# Learned estimates of DFT results for materials that may not exist

With ML-r2SCAN+rVV10, we obtain for bilayer Nb2NiTe6 (remark: this method failed a lab check) a separation work of 0.356 J/m2.

Calculations on bilayer GeSiSe with ML-r2SCAN+rVV10 (remark: this method failed a lab check) yield a separation work of 0.280 J/m2.

With ML-r2SCAN+rVV10, we obtain for bilayer Pt2TlS3 (remark: this method failed a lab check) a separation work of 0.486 J/m2.

With ML-r2SCAN+rVV10, we obtain for bilayer Nb2PdTe6 (remark: this method failed a lab check) a separation work of 0.360 J/m2.